Wherever a method is named below, the value is a machine-learned estimate of what it would give, not a calculation or measurement. Some random noise has been added.

Turning to interstitial W located at the Si(111)/Er$_{5}$Si$_{3}$ (Mn5Si3 type) boundary (remark: an idealized interface), the estimated DFT-r2SCAN segregation energy per atom (most stable interface position minus a position inside the semiconductor) amounts to -2.0 eV.
For an extra Pt atom between lattice sites at the interface of RhO$_{2}$ on SiGe(001) (remark: an idealized interface), the segregation energy per atom (most stable interface position minus a position inside the semiconductor) expected from estimated DFT-r2SCAN is -2.2 eV.
For reference, the estimated DFT-r2SCAN relaxed work of separation (impurity left on the energetically preferred surface) for an interface holding O impurities at 1.2e15 cm⁻² between Tl(0001) and PtCoO$_{2}$(11$\bar{2}$0) (delafossite structure) (remark: not checked against measurements) is 0.93 J m-2.
When the Zn vacancy adjacent to O on the S site in cubic zinc sulfide is treated with estimated DFT-HSE06, the binding energy (positive if they attract) (between neutral defects) is 0.7 eV.
The estimated DFT-r2SCAN result for the relaxed work of separation (cost per unit area of detaching the film, with the impurity on the more favourable face) of the Nb(110)/TiN(110) (rock salt structure) interface after the addition of 6.8e14 atoms/cm² of B (remark: not checked against measurements) is 4.22 J m-2.
Estimated segregation energy (minimum dopant energy over interface sites minus its energy within the semiconductor) for the TiB/Si(110) interface with the Hf interstitial (remark: an idealized interface) (estimated DFT-r2SCAN): -2.0 eV.
We consider the Pd_i defect attached to a vacancy with two Te on neighbouring lattice sites in α-germanium (remark: all defects neutral), for which the estimated DFT-HSE06 incremental interstitial binding energy is about 2.37 eV.
Question: For Zn occupying one Si site at the NbIr/Si(001) interface (remark: an idealized interface), what is the dopant segregation energy in estimated DFT-r2SCAN? Answer: -2.8 eV.
The short answer is that the estimated DFT-r2SCAN dopant segregation energy for a single Sc interstitial at the boundary between Si(111) and a film of Y$_{3}$Ge$_{5}$ (remark: an idealized interface) is -0.1 eV.
In estimated DFT-r2SCAN, the work of separation (relaxed, with the impurity staying on whichever surface gives the lower energy) associated with SiC(110) (zinc blende structure) covered first with B at 3.7 atoms per nm² and then with Ni(001) (remark: not checked against measurements) is 3.47 J m-2.
Our estimated r²SCAN+rVV10 estimate of the impurity-modified work of separation for Rh(111) bonded to IrO$_{2}$(110) (rutile structure) with 1.7 Cl atoms per square nanometre in between (remark: this method has passed no lab check, and failed one on pairs that react) is about 1.8 J m-2.
